Estimated by a model fitted to DFT

Y₅Si₃(0001) [P6₃/mcm] with a Ni₂In₃(0001) [P3̄m1] overlayer | ML-r2SCAN+rVV10 | ideal work of separation 2.2 J/m2
Hf₂S(101̄0) [P6₃/mmc] with a Be(0001) [P6₃/mmc] overlayer | ML-r2SCAN+rVV10 | ideal work of separation 2.3 J/m2
NiB(010) [Cmcm] with a NiSb(101̄0) [P6₃/mmc] overlayer | ML-r2SCAN+rVV10 | ideal work of separation 1.4 J/m2
Pb(111)/Li₂SiO₃(100) | ML-r2SCAN+rVV10 (remark: this method failed a lab check: a work of adhesion's change between two substrates) | ideal work of separation 0.3 J/m2
Cu(100) [Fm3̄m] with a SmRh(111) [Pm3̄m] overlayer | ML-r2SCAN+rVV10 | ideal work of separation 3.1 J/m2
MgSe₂(110) [Pa3̄] with a SnO₂(100) [P4₂/mnm] overlayer | ML-r2SCAN+rVV10 | ideal work of separation 1 J/m2
LiTl(111) [Pm3̄m] with an Ag(111) [Fm3̄m] overlayer | ML-r2SCAN+rVV10 | ideal work of separation 1.5 J/m2
Ca₃WO₆(010) [P2₁/c] with a WC(101̄1) [P6̄m2] overlayer | ML-r2SCAN+rVV10 (remark: this method failed a lab check: work of separation) | ideal work of separation 2.1 J/m2
NbSi₂(0001) [P6₂22] with a La(0001) [P6₃/mmc] overlayer | ML-r2SCAN+rVV10 | ideal work of separation 2.9 J/m2
PtSn(101̄1) [P6₃/mmc] with a PdTe₂(0001) [P3̄m1] overlayer | ML-r2SCAN+rVV10 | ideal work of separation 1.4 J/m2
Fd-3m LaRh2(111) on P-3m1 Pr2O2S(0001) | ML-r2SCAN+rVV10 (remark: this method failed a lab check: work of separation) | ideal work of separation 1.3 J/m2
Cmc21 Bi2SiO5(100) on R-3m KLaO2(10-14) | ML-r2SCAN+rVV10 | ideal work of separation 1.2 J/m2